Throughout this document, values are a machine-learned model's estimates of what the named functional would produce, not calculations or measurements. Some random noise has been added.

The ML-estimated HSE06 result for the pair binding energy (neutral charge states, negative if unbound) of a complex of a single Sc interstitial and Mg occupying one Zn site at nearest-neighbour separation in zinc-blende ZnS is about 1.2 eV.
Question: For an extra O atom between lattice sites at the interface that Si(001) forms with Pt3Pb (relaxed from COD 1523554) (remark: an idealized interface), what is the segregation energy (minimum dopant energy over interface sites minus its energy within the semiconductor) in ML-estimated r2SCAN? Answer: -0.9 eV.
The short answer is that the ML-estimated r2SCAN+rVV10 relaxed separation work (lower of the values for leaving the impurity on the film or on the substrate) for the Mo(110)/TaN-ended ε-Fe2N-type Ta2N(10-11) stack with S at a coverage of 3/4 ML between the layers (remark: this method has passed no lab check, and failed one on pairs that react) is 1.7 J/m².
Note that the ML-estimated r2SCAN relaxed adhesion energy (work per area to split the interface, minimized over which surface keeps the impurity) for the La(111)/TiN(001) (rock salt structure) interface after the addition of C at a coverage of 1.06 ML (remark: not checked against measurements) is about 0.13 J/m².
Our ML-estimated r2SCAN estimate of the segregation energy for the Al interstitial at the junction of Ag and Ge(110) (remark: an idealized interface) is about -2.7 eV.
According to ML-estimated r2SCAN, the segregation energy per dopant atom for the Ta5Si3 (relaxed from COD 1528331)/Si(111) heterointerface hosting interstitial F (remark: an idealized interface) equals -1.1 eV.
The ML-estimated r2SCAN+rVV10 number for the work of separation (relaxed, with the impurity staying on whichever surface gives the lower energy) of Nb(110) bonded to Pb-ended PbTiO3(100) (tetragonal perovskite structure) with 2/3 ML of O in between (remark: this method failed a lab check: a work of adhesion's change between two substrates) is 0.64 J/m2.
The short answer is that the ML-estimated HSE06 pair binding strength (energy by which the neutral pair lies below its separate neutral constituents) for a complex of a single W atom replacing Si and Fe substituting for Si at nearest-neighbour separation in SiGe, ordered as zinc blende (the real alloy is random) is 0.6 eV.
For an interface between NbSi2 and Ge(110) containing Ru at an interstitial site (remark: an idealized interface), the ML-estimated r2SCAN segregation energy (final minus initial energy as the dopant leaves the semiconductor interior for the best interface site) is about -3.29 eV.
The ML-estimated HSE06 data give the pair binding energy (neutral charge states, negative if unbound) for Be on the Si sublattice as a nearest neighbour of the Ni_i defect in SiGe as 1.96 eV.
Note that the ML-estimated HSE06 binding energy (drop in energy from two distant neutral defects to one neutral pair) for a defect pair in Si (Fd-3m) with an interstitial Cr atom next to substitutional S on the Si site is about 0.8 eV.
For reference, the ML-estimated r2SCAN relaxed separation work (lower of the values for leaving the impurity on the film or on the substrate) for an overlayer of Cu(111) on RuO2(110) (rutile structure) with 10.2 atoms/nm² of Cl at the buried interface (remark: not checked against measurements) is about 0.2 J/m2.
The value we adopt for the ML-estimated HSE06 pair dissociation energy (energy needed to split the neutral pair into isolated neutral defects) of the nearest-neighbour configuration of substitutional F on the Si site and Zr substituting for Si in SiGe, ordered as zinc blende (the real alloy is random) is about 1.8 eV.
The segregation energy per dopant atom for the Pt interstitial at the interface that SiGe(001) forms with Hf5Ge3 (remark: an idealized interface), according to ML-estimated r2SCAN, is -2.55 eV.
